Estimated by a model fitted to DFT

Crystal  Method  Remark  Work of separation W_sep [J/m²]
P63/mmc Ti(0001) on Cmc21 MoP2(010)  ML-predicted r²SCAN+rVV10  -  4.6
tetragonal tantalum phosphide (103)/hexagonal rhenium (10-11)  ML-predicted r²SCAN+rVV10  -  4.4
Fd-3m HfMo2(110) on Cmcm Pd3S(001)  ML-predicted r²SCAN+rVV10  -  4.7
face-centered cubic nickel (100)/ε-Cu15Si4 (100)  ML-predicted r²SCAN+rVV10  -  4
hexagonal LiPd (0001)/cuprite cuprous oxide (110)  ML-predicted r²SCAN+rVV10  this method failed a lab check: work of separation  2
cubic TiIr3 (110)/rhombohedral zinc hexafluorostannate (01-12)  ML-predicted r²SCAN+rVV10  this method failed a lab check: work of separation  1.1
cubic scandium trialuminide (100)/NaCl-type lithium hydride (100)  ML-predicted r²SCAN+rVV10  this method failed a lab check: work of separation  0.6
F-43m GaAs(100) on Cmcm AgCuS(010)  ML-predicted r²SCAN+rVV10  -  1.7